Properties predicted by machine learning (not calculations):

Calculations on Ba3Ta2O8 (No. 15) with ML-r2SCAN meta-GGA yield a high-frequency relative permittivity of 3.48.